Within ML-r²SCAN, the Ir host with F solute at T = 550 K is found to have a free energy of solute segregation to grain boundaries of -1.6 eV.
Within ML-HSE06 + spin-orbit coupling, the In0.9375Ga0.0625As0.9375Sb0.0625/In0.3125Al0.6875As0.5Sb0.5 heterojunction, strained to GaSb (001) (remark: this method failed a lab check) is found to have a conduction-band offset (In0.3125Al0.6875As0.5Sb0.5 minus In0.9375Ga0.0625As0.9375Sb0.0625) of 1.1 eV.
Within ML-r2SCAN+rVV10, a (010)-oriented surface of GaP3Se4S4 (No. 8) (from the bulk band edges) is found to have an IP of 6.1 eV.
Cs2HgGeCl6 (No. 225) was studied in ML-r2SCAN+rVV10, where its CBM effective mass equals 0.26 m₀.
Within ML-HSE06, Zn(NO3)2 (No. 146) is found to have a predicted electronic band gap of 4.8 eV.
Within ML-r2SCAN+rVV10, BiSb2HS6 (No. 1) (calculated at 300 K) is found to have a lattice thermal conductivity without isotope scattering of 0.9 W/(m·K).
Within ML-r2SCAN with HSE06's shift, Si0.49Ca0.42Mg0.09O1.49 glass (remark: a learned potential made the glass; this method failed a lab check) is found to have a predicted Tauc band gap of 6.2 eV.
GeSmAgS3 (Pnma) was studied in ML-r²SCAN, where its hole eff. mass equals 1.1 m₀.
Si0.31As0.44Se0.25 glass was studied in ML-r2SCAN with HSE06's shift (remark: a learned potential made the glass; this method failed a lab check), where its predicted Tauc band gap equals 1.5 eV.
Zr0.37Hf0.31La0.17Ti0.15O1.915 glass was studied in ML-r2SCAN with HSE06's shift (remark: a learned potential made the glass; this method failed a lab check), where its predicted Tauc band gap equals 4.5 eV.
A (10-12)-oriented surface of AgHf3N2 (No. 194) was studied in ML-PBEsol, where its γ_surf equals 1.9 J/m2.
Within ML-HSE06 + spin-orbit coupling, the MgS/In0.25Al0.6875Ga0.0625As0.9375P0.0625 heterojunction, strained to InP (001) (remark: this method failed a lab check) is found to have a valence-band offset (MgS minus In0.25Al0.6875Ga0.0625As0.9375P0.0625) of -2.1 eV.
Within ML-r2SCAN+rVV10, a (110)-oriented surface of PoTe (No. 225) is found to have an electron work function of 4.6 eV.
Y2AgGa3 (P3m1) was studied in ML-r²SCAN, where its bulk modulus B equals 79 GPa.
An indium self-interstitial in ordered Sc0.5In0.5N (No. 26) was studied in ML-HSE06 (remark: further charges may be stable), where its (+/0) defect level above the top of the valence band equals 2.5 eV.
Within ML-HSE06, Sc5RhSe8 (P-6) is found to have a predicted electronic band gap of 0.9 eV.